A fitted model's guesses

Tl4IBr3 in Cmmm was studied in ML-r²SCAN shifted to the HSE06 gap + SOC, where its direct absorption at 589 nm equals 0.3 per μm. Li₂RbNbS₄ in I4̄2m was studied in ML-r²SCAN+rVV10 shifted to the HSE06 gap, where its direct absorption at 589 nm equals 0.0 per μm. Within ML-r²SCAN+rVV10 shifted to the HSE06 gap, Ba₅In₂As₆ in Pbam is found to have a direct absorption at 589 nm of 14.5 per μm. Within ML-r²SCAN+rVV10 shifted to the HSE06 gap, Li₂Mn₃S₄ in Ibam is found to have a direct absorption at 589 nm of 0.0 per μm. Within ML-r²SCAN+rVV10 shifted to the HSE06 gap, Rb₂Tl₂IBrCl₂ in P2₁/m is found to have a direct absorption at 589 nm of 0.0 per μm. Within ML-r²SCAN shifted to the HSE06 gap, Li₂₈Nb₇CrO₃₀ in P1 is found to have a direct absorption at 589 nm of 2.6 per μm. CuNi(NO3)2 in C2/c was studied in ML-r²SCAN+U shifted to the HSE06 gap, where its direct absorption at 589 nm equals 0.0 per μm. Cu₂ScO₄ in C2/c was studied in ML-r²SCAN shifted to the HSE06 gap, where its direct absorption at 589 nm equals 22.4 per μm. Within ML-r²SCAN shifted to the HSE06 gap, Ni₂TePt₂SeS₂ in P2₁2₁2₁ is found to have a direct absorption at 589 nm of 33.2 per μm. Within ML-r²SCAN+rVV10 shifted to the HSE06 gap, K4Pr2Tl2Br3Cl9 in C2221 is found to have a direct absorption at 589 nm of 0.0 per μm. Within ML-r²SCAN+rVV10 shifted to the HSE06 gap, CsGdNb₆Br₁₈ in P1 is found to have a direct absorption at 589 nm of 2.9 per μm. NiMn₂Ti₃(PO₄)₆ in R3 was studied in ML-r²SCAN+U shifted to the HSE06 gap, where its direct absorption at 589 nm equals 0.0 per μm. CsPaGeO₅ in C2/c was studied in ML-r²SCAN shifted to the HSE06 gap, where its direct absorption at 589 nm equals 0.0 per μm. Ca₃TiO₅ in R3̄m was studied in ML-r²SCAN shifted to the HSE06 gap, where its direct absorption at 589 nm equals 0.0 per μm. Within ML-r²SCAN+U shifted to the HSE06 gap, Sc₂InFeF₁₂ in Fm3̄m is found to have a direct absorption at 589 nm of 0.0 per μm. NaTlS in P2₁/m was studied in ML-r²SCAN+rVV10 shifted to the HSE06 gap, where its direct absorption at 589 nm equals 0.2 per μm.